Formula; Symmetry; Method; Imaginary part of the interband dielectric function at 0.5 eV
IrRu₃Zr₄; Pmmm; ML-DFT (r2SCAN); 55
Al₃Pt₂Rh; Cmcm; ML-DFT (r2SCAN); 53
Zn₂LaSi₂; I4/mmm; ML-DFT (r2SCAN); 32
Ga₅ReTi₂; P4/mmm; ML-DFT (r2SCAN); 53